## Bi3ScS6 [R3, rhombohedral], at 300 K
ML-r2SCAN results
isotope-pure lattice thermal conductivity (LTC): 1.4 W/(m K)

## Ca2MgAs2 [Cmc21], La on Ca's site
ML-HSE06 results
remark: further charges may be stable
(1+/0) charge transition level above the VBM: 1.9 eV